| Formula | Symmetry | Method | Result |
|---|---|---|---|
| Ru5Al4Si | P42/mcm | ML-r²SCAN, quasi-harmonic to first order | mean linear thermal expansion coefficient at room temperature from r2SCAN 7.8 ppm/°C |
| In2SiO5 | P2_1/c | ML-DFT (r2SCAN) | mean linear CTE at room temperature 5.1 ppm/°C |
| Mn3Ti3Th5Si4H6 | Cmce | ML-r²SCAN, quasi-harmonic to first order | mean linear thermal expansion coefficient at room temperature from r2SCAN 9.7 ppm/°C |
| Co7Si2B2Se14N4 | P4mm | ML-DFT (r2SCAN) | mean linear CTE at room temperature 7.5 ppm/°C |